A fitted model's guesses for known or invented materials

Crystal & Symmetry & Functional & Result \\
\hline
Au1 Sn1 Ti2 & P4/mmm, #123 & ML-DFT (r2SCAN) & absorption cross section per particle volume (C_abs/V) for a small sphere immersed in water, 700 to 1350 nm 5.03 μm²/μm³ \\
As4 Hg2 Si1 Sn1 & I4̄, #82 & ML-r2SCAN+rVV10 & vibrational free energy at 100 K 20.7 meV atom⁻¹ \\
PdThSe2 & P21/c & ML-DFT (r2SCAN) & predicted band gap including spin-orbit coupling 0.77 eV \\
Ba1 Ca2 Pd2 Sn2 & R3̄m, #166 & ML-DFT (r2SCAN) & ΔHf (incl. SOC) -0.75 eV per atom \\